Surrogate-model predictions

ML-HSE06 run on zinc-blende InP, one W atom in place of a host In atom paired with a single F atom replacing P at nearest-neighbour distance finished: binding energy (positive if they attract) (F_P(+2) + W_In(+1) → F_P–W_In(+3)) = 0.23 eV
surrogate HSE06 run on bixbyite In2O3, N on the O sublattice immediately neighbouring a single Cl atom replacing O finished: neutral binding energy = 1.27 eV
ML-HSE06 run on zinc-blende GaAs (F-43m), P atom occupying an As site beside Mg substituting for Ga finished: fixed-charge binding energy (q = -1) = 0.19 eV
ML-HSE06 run on rhombohedral LaAlO3, sodium in place of one lanthanum atom next to a lanthanum vacancy finished: energy lowering upon pairing, Na_La(-2) + v_La(-3) → Na_La–v_La(-5) = -0.85 eV